{"formula": "InAs/AlxGa1−xAs (x = 0.75) heterostructure grown on GaAs(001)", "xc": "ML-HSE06 + spin-orbit coupling", "remark": "this method failed a lab check", "hole barrier from the first layer into the second [eV]": 0.75}